Approximate values from a learned model for materials that may not exist (not calculations)

Calculations on Cmcm FeAl6(001) on Pnma Sb2S3(100) with ML-r2SCAN+rVV10 with HSE06 band edges (remark: this method failed a lab check) yield a Schottky barrier to the conduction band of 0.63 eV.
Calculations on Ba$_2$In$_5$Ga$_2$Sn$_4$BiSe$_{13}$ in #15 with ML-HSE06 hybrid DFT yield a predicted E$_g$ of 0.91 eV.
With ML-r2SCAN+rVV10 with HSE06 band edges, we obtain for cubic BeTe (100) on a tetragonal TeO$_2$ (100) substrate a valence-band offset (film minus the substrate) of 2.46 eV.
Calculations on a H interstitial (H$_{i}$) in CuPdPt$_2$O$_6$ in #65 with ML-HSE06 hybrid DFT (remark: further charges may be stable) yield a charge-state transition level (0/+) referenced to the VBM of 1.57 eV.
With ML-r2SCAN+rVV10 with HSE06 band edges, we obtain for the NbSe$_2$/1L Sb$_2$Te$_3$ junction (remark: this method failed a lab check) a Schottky barrier to the conduction band of 0.55 eV.
With ML-r2SCAN meta-GGA, we obtain for the (011) surface of In3PO7 in C2221 a valence band maximum below the vacuum level of 7.02 eV.
Calculations on Nd$_3$Mg$_2$Zn$_3$Fe$_2$P$_5$O$_5$ in #53 with ML-r2SCAN meta-GGA yield an electronic contribution to the dielectric constant of 10.3.
Calculations on a Sb-site vacancy (V$_{Sb}$) in Rb$_{10}$Li$_6$CuAgSb$_6$ in #122 with ML-DD-RSH-CAM (remark: further charges may be stable) yield a charge-state transition level (0/+) referenced to the VBM of 1.71 eV.
Calculations on Ga/Al$_2$O$_3$ with ML-r2SCAN meta-GGA (remark: a learned potential made the glass; this method failed a lab check) yield a metal gate effective work function of 3.97 eV.
With ML-r2SCAN meta-GGA, we obtain for Li2ZnSiO4 in Pmn21 (at 300 K) an isotopically pure lattice thermal conductivity of 15.4 W/(m K).
Calculations on Ti$_3$Pt$_5$ on top of AlSb (001) with ML-r2SCAN meta-GGA yield a specific interface energy γ$_i$ of 0.41 J/m².
With ML-r2SCAN meta-GGA, we obtain for Sc3SnTe2 in P-3m1 a bulk modulus B of 65 GPa.
Calculations on Ir2GaB2 in I4/mmm with ML-r2SCAN meta-GGA yield a bulk modulus B of 244 GPa.
With ML-r2SCAN+rVV10, we obtain for K (110) bonded to CaTiO$_3$ (001) (orthorhombic perovskite type) (remark: this method failed a lab check) an ideal work of separation of 0.70 J/m².
Calculations on Al₃CrSiO₈ in No. 107 with ML-r2SCAN+U and HSE06 yield an electronic contribution to the dielectric constant of 3.15.
With ML-RPBE, we obtain for the (010) surface of Ca3Sb4 in Fdd2 a RPBE adsorption energy of S of -0.99 eV.